Rough figures, taken from calculations and perturbed at random

approximate HSE06 hybrid DFT gives a phosphorus–vacancy defect pair (PC–VC) in 4H-silicon carbide a binding energy (positive if they attract) (between neutral defects) of 1.62 eV.

approximate HSE06 hybrid DFT predicts that La on Hf's site next to W on Hf's site in monoclinic HfO2 (space group P21/c) (remark: some electrons of La_Hf–W_Hf(-4) may be the host's own) has a transition level below conduction band (-2/-4) of 0.27 eV.

approximate HSE06 hybrid DFT gives a magnesium–vacancy defect pair (MgAl–VAl) in theta-aluminum oxide (remark: Mg_Al–v_Al can rearrange into a lower defect) a transition level above valence band (-1/-2) of 1.71 eV.